Estimates, from a fitted model

# ML-estimated band gap [eV]; ML-estimated thermal conductivity k [W/(m K)]; ML-estimated volume per atom [Å³]
La5P2Br3O9, 4.8 2.56 17.9
Sr4TeS3, 3.9 4.48 29
InSb0.93P0.07, 0.19 5.8 33
CePb3Ru2O9, 0.8 1.70 14.0
Sc2Se0.82S2.18 (Pnma), 1.9 3.32 22
LuCsO2 (R-3m), 4.6 2.26 17.6
KScAs0.1S1.9 (Fm-3m), 2.6 2.85 23
BiCuOS0.52Se0.48 (P4/nmm), 0.9 0.87 16.8